These calculated values have been blurred a little, so none is exact.

Approximate HSE06 hybrid DFT predicts the pairing energy (isolated defects minus complex) for neutral defects for a nearest-neighbor Hᵢ–Zn_Ga pair in gallium phosphide to be about 1.92 eV.
For a system consisting of Zr on Al's site next to Zr on Al's site in wurtzite AlN (P63mc), the approximate HSE06 hybrid DFT pairing energy (isolated defects minus complex) for neutral defects is 1.36 eV.
The approximate r²SCAN+rVV10 with HSE06 band edges prediction for the electron barrier from the substrate into the film of F-43m CuCl(110) on Fm-3m MgO(100) is -3.54 eV.
Note on the interface of Ga₀.₆₈₇₅In₀.₃₁₂₅As with In₀.₈₁₂₅Ga₀.₁₈₇₅As₀.₉₃₇₅P₀.₀₆₂₅ on a (110) InP substrate: electron barrier from the first layer into the second layer with approximate HSE06+SOC is about -0.08 eV.
The electron barrier from the first layer into the second layer that approximate HSE06+SOC assigns to the interface of cadmium telluride with Zn₀.₃₁₂₅Hg₀.₆₈₇₅Te on a (001) CdTe substrate is -0.7 eV.
For Be incorporated on Al or Ga sites at the Al₀.₂₅Ga₀.₇₅As/GaAs(001) heterojunction interface (1.56 × 10¹⁴ atoms per square centimeter), the dopant energy at the interface relative to that in bulk Al₀.₂₅Ga₀.₇₅As expected from approximate HSE06 hybrid DFT is about 0.0 eV.
